Approximate values from a learned model for materials that may not exist (not first-principles results):

| compound | symmetry | case | theory | remark | result |
|---|---|---|---|---|---|
| Sr$_{3}$GaP$_{3}$ | Pnma | - | ML-r2SCAN+rVV10 | - | frequency of the highest longitudinal optical (LO) mode at the Γ point 330 cm-1 |
| Hf$_{3}$MoSi$_{4}$O$_{16}$ | Pmm2 | - | ML-r²SCAN | - | energy by which FM order is favored over the best competing order -2 meV per magnetic atom |
| tetragonal molybdenum samarium boride (Mo2SmB2) | P4/mbm | neutral Sm vacancy, Sm-rich conditions | ML-r²SCAN | - | formation energy before relaxation 3.70 eV |
| Sc$_{3}$Mn$_{4}$InAs$_{4}$O$_{16}$ | C2 | temperature: 300 K | ML-r2SCAN+U | - | median MFP of heat-carrying phonons 43 nm |
| C$_{16}$H$_{14}$CaO$_{8}$ | C2/c | - | ML-r2SCAN+rVV10 | - | cohesive energy 5.20 eV/atom |
| Ba$_{2}$Au$_{3}$La$_{4}$Sn | P$\bar{4}$m2 | - | ML-r²SCAN | - | density of states at the Fermi level 0.90 per eV per atom |
| InGa$_{3}$Se$_{4}$ | P6$_{3}$mc | - | ML-r2SCAN+rVV10 and r2SCAN | - | effective longitudinal optical phonon frequency 29.0 meV |
| Sr$_{3}$La$_{9}$O$_{4}$ | I4/mmm | - | ML-r²SCAN | - | minimum unscreened plasma energy over polarizations 1.59 eV |
| YRh2Ge | I4/mmm | - | ML-r²SCAN | - | solar absorptance α$_{s}$ (opaque) 44.7 % |
| Hf3Pd12Cu | P4/mmm | - | ML-r²SCAN | - | DOS(E$_{F}$) (with SOC) 0.368 per eV per atom |
| Sc12Co5Sb | Immm | - | ML-r²SCAN | - | mean-field critical temperature 205 K |
| Mg$_{2}$Fe$_{2}$Ni$_{3}$Rh$_{2}$ | P$\bar{6}$2m | - | ML-r²SCAN | - | Debye characteristic temperature 411 K |
| Co$_{3}$Zn$_{2}$Ag | P4/mmm | - | ML-r²SCAN | - | light transmittance τ$_{v}$ of a 10 nm layer 27.4 % |
| SrBiO$_{2}$I | Cmcm | - | ML-r²SCAN | - | hole Fröhlich parameter α$_{h}$ 5.0 |
| LaGe$_{2}$AsP | P4/nmm | - | ML-r²SCAN | - | 450 nm reflectance 47.2 % |
| amorphous Si74Zr14Ti12 oxide | - | - | ML-r2SCAN with HSE06's shift | a learned potential made the glass; this method failed a lab check | refractive index at 633 nm 1.618 |
| TlSb(PO$_{4}$)$_{2}$ | P$\bar{3}$ | temperature: 300 K | ML-r²SCAN | - | c-axis phonon thermal conductivity k$_{ph}$ 0.73 W/m·K |
| Nb$_{2}$AlC | P4/m | - | ML-r²SCAN | - | imaginary part of the dielectric constant at a wavelength of 633 nm 18.5 |
| Mn$_{3}$Cu$_{6}$Si$_{2}$Sn$_{4}$ | P$\bar{4}$m2 | - | ML-r²SCAN | - | density of states at the Fermi level 0.299 per eV per atom |
| Mn3CoS3O12 | Pbcm | at 300 K | ML-r2SCAN+U | - | cutoff frequency for 50% of the phonon heat transport 53.7 cm-1 |
| Tl$_{3}$Ca$_{4}$O$_{9}$ | C2/m | - | ML-r²SCAN | - | cohesion energy calculated with SO coupling 4.32 eV/atom |
| Ti$_{3}$Cu$_{4}$Al$_{2}$ | Cmcm | - | ML-r²SCAN | - | interband ε$_{2}$ at 0.75 eV 45.1 |
| MgCu$_{2}$F$_{6}$ | R$\bar{3}$ | - | ML-r2SCAN+U | - | fractional change in magnetic moment per fractional change in volume 0.02 |
| C5H5CuIHf3Se | C2/c | - | ML-r2SCAN+SOC | - | coefficient α of the linear-in-k spin splitting in the conduction band 0.0000 eV Å |